Ga6 In4 Pb8 Sr3 (Cmmm, No. 65) by ML-r2SCAN meta-GGA => interband ε2 (1.25 eV) 48.1
Co2 Hf1 Ni2 (C2/m, No. 12) by ML-r2SCAN meta-GGA => interband ε2 (1.25 eV) 36.6
Cu5 Ni5 Pt2 Sc4 Y1 (P3̄m1, No. 164) by ML-r2SCAN meta-GGA => interband ε2 (1.25 eV) 29.1
Au2Ni2N (C2/m) by ML-r2SCAN meta-GGA => interband ε2 (1.25 eV) 24.7
Ga4 La1 Mg1 (Cmcm, No. 63) by ML-r2SCAN meta-GGA => interband ε2 (1.25 eV) 46.8
Ag1 Ba2 Ga1 Rh1 (P4/nmm, No. 129) by ML-r2SCAN meta-GGA => interband ε2 (1.25 eV) 21.0
Mn5Co15Si12Ge8 (Pm-3m) by ML-r2SCAN meta-GGA => interband ε2 (1.25 eV) 20.7
Cr2 Mo1 V3 (P4/mmm, No. 123) by ML-r2SCAN meta-GGA => interband ε2 (1.25 eV) 24.9
In1 Mn1 Ni6 (P6̄m2, No. 187) by ML-r2SCAN meta-GGA => interband ε2 (1.25 eV) 33.4
Al1 Ga2 Zr1 (I4̄m2, No. 119) by ML-r2SCAN meta-GGA => interband ε2 (1.25 eV) 14.1
Mg8 Pd5 Pt3 Ru2 Y2 (C2/c, No. 15) by ML-r2SCAN meta-GGA => interband ε2 (1.25 eV) 31.7
Ba3 Mg4 Pd4 (Immm, No. 71) by ML-r2SCAN meta-GGA => interband ε2 (1.25 eV) 25.5
Rh4 Sc3 Ta1 (P4/mmm, No. 123) by ML-r2SCAN meta-GGA => interband ε2 (1.25 eV) 24.9
Cu2 Ho2 Sn1 (Cmmm, No. 65) by ML-r2SCAN meta-GGA => interband ε2 (1.25 eV) 21.6
Ba1 Bi1 (Fm3̄m, No. 225) by ML-r2SCAN+rVV10 => interband ε2 (1.25 eV) 2.10
Co1 Fe1 Pd4 Pt18 (Pm3̄m, No. 221) by ML-r2SCAN meta-GGA => interband ε2 (1.25 eV) 42.9
Y7SiTe4AsSe (P2/m) by ML-r2SCAN+rVV10 => interband ε2 (1.25 eV) 4.74
Ti3Al3V2Co8 (P4/mmm) by ML-r2SCAN meta-GGA => interband ε2 (1.25 eV) 16.1
Fe1 La4 Ti5 (P4/mmm, No. 123) by ML-r2SCAN meta-GGA => interband ε2 (1.25 eV) 38.2
In1 Li4 Sn3 (Pmmm, No. 47) by ML-r2SCAN meta-GGA => interband ε2 (1.25 eV) 20.2
Ga4 Pd1 Rh5 (P4/mmm, No. 123) by ML-r2SCAN meta-GGA => interband ε2 (1.25 eV) 29.1
Cu1 Ge4 La1 (Pmma, No. 51) by ML-r2SCAN meta-GGA => interband ε2 (1.25 eV) 39.8
Cu1 Mg2 Pd5 (I4/mmm, No. 139) by ML-r2SCAN meta-GGA => interband ε2 (1.25 eV) 18.7
Ca3MnCo5Cu7Pt2 (Amm2) by ML-r2SCAN meta-GGA => interband ε2 (1.25 eV) 31.8